Source of all values: a machine-learned model estimating the named method's output, not calculations or measurements. Some random noise has been added.

The ML-predicted r2SCAN value of the dopant segregation energy (best interface site relative to the semiconductor interior, negative if the interface is preferred) for substitutional N on the Si site sitting between the V film and the Si(110) surface (remark: an idealized interface) is -2.71 eV.
The short answer is that the ML-predicted r2SCAN segregation energy for As substituting for Si at an interface site in the Be5Au/Si(110) stack (remark: an idealized interface) is -1.0 eV.
The ML-predicted r2SCAN data give the segregation energy (dopant energy at the best interface site minus that inside the semiconductor) for an interstitial vanadium atom sitting between the CoSi2 (fluorite type) film and the Ge(111) surface (remark: an idealized interface) as -3.5 eV.
The entry for the Zn_i defect at the buried interface of ScAs (rock salt)-covered Si(001) (remark: an idealized interface) records the ML-predicted r2SCAN segregation energy (dopant energy at the best interface site minus that inside the semiconductor) as about -1.0 eV.
